README: all listed values are machine-learned estimates of what the stated method would give and should not be cited as calculations or measurements. Some random noise has been added.

For reference, the ML-estimated HSE06 binding energy Eb (positive if bound) for neutral defects for the La-Ge pair (La_Ca–Ge_Ca) in CaF₂ (calcium fluoride) (Fm3̄m, #225) is 1.6 eV.
Going by ML-estimated r²SCAN, the dopant segregation energy (best interface site relative to the semiconductor interior, negative if the interface is preferred) for the beryllium-on-Si substitution at the interface of Si (001) with an overlayer of Cr (bcc) (remark: an idealized interface) should be -2.26 eV.
The ML-estimated r²SCAN functional places the segregation energy (dopant energy at the best interface site minus that inside the semiconductor) for an extra cobalt atom between lattice sites at the PtTe2 (relaxed from COD 1537197)/Si (110) interface (remark: an idealized interface) at -1.2 eV.
Here the binding energy (neutral pair from neutral constituents, > 0 is attractive) for Bi_Si-P_Si in β-trisilicon tetranitride is given by ML-estimated HSE06 as 1.9 eV.
In ML-estimated HSE06, the binding energy (positive if they attract) (between neutral defects) associated with Cr on Si's site next to interstitial C in beta-Si3N4 (P63/m) is about 2.8 eV.
The ML-estimated HSE06 incremental binding energy (separate cluster and interstitial minus the combined complex, all neutral) for one hafnium atom in an interstitial position trapped by the P3V complex in silicon-I is 3.1 eV.
In this work, the total cluster binding energy for the vacancy-dopant cluster As2BeV in diamond-cubic Ge (Fd-3m) (remark: all defects neutral) at the ML-estimated HSE06 level is about 3.97 eV.
[ML-estimated r²SCAN+rVV10] The work of adhesion (energy per area to part the interface into relaxed surfaces, leaving the impurity where the energy is lower) for tetragonal zirconia-structured ZrO2 (001) covered first with 7.7e14 sulfur atoms per square centimetre and then with Pt (111) (remark: this method failed a lab check: a work of adhesion's change between two substrates) is about 0.6 J m-2.
For a vacancy whose nearest neighbours include two Ga in diamond-cubic germanium with silver at an interstitial site attached, ML-estimated HSE06 gives the incremental binding energy (separate cluster and interstitial minus the combined complex, all neutral) as 3.2 eV.
The ML-estimated r²SCAN value of the best-site segregation energy for the tellurium-on-Si substitution at an interface site in the amorphous Si0.6Ca0.4O1.16N0.29/SiGe (001) stack (remark: an idealized interface; a learned potential made the glass) is -0.78 eV.
Method: ML-estimated r²SCAN; property: dopant segregation energy; structure: the C_Si substitutional defect at an interface site in the Yb3Ge5 (AlB2 type with ordered vacancies)/Si (111) stack (remark: an idealized interface); value: about -0.2 eV.
